ML-HSE predicts that CdGaPS (R3m) has a predicted bandgap of 2.19 eV.